Surrogate-model predictions

- zinc-blende InP (space group F-43m), one Sn atom in place of a host In atom paired with the Ni_In substitutional defect at nearest-neighbour distance: surrogate HSE06 fixed-charge binding energy (q = +1) 0.02 eV
- diamond, extra F atom between lattice sites as a nearest neighbour of Te substituting for C: ML-estimated HSE06 (remark: shallow levels aren't counted) ε(+1/0) above the valence band maximum 3.88 eV
- AlAs (space group F-43m), +1 state of N(As) diffusing via V(As), zinc-blende: estimated r2SCAN migration enthalpy 2.68 eV
- 4H-SiC, interstitial Co atom in charge state +3: ML-estimated HSE06 hopping barrier for long-range diffusion 3.22 eV